Surrogate-model predictions

P substituting for O beside a Nb atom occupying an Al site in alpha-Al2O3 was studied in ML-predicted HSE06 (remark: shallow levels aren't counted), where its transition level above valence band (-1/-2) equals 7.52 eV. Li substituting for Si paired with P in place of one O atom in α-quartz SiO2 (P3221) was studied in estimated HSE06, where its complex binding energy for total charge -2 equals 3.24 eV.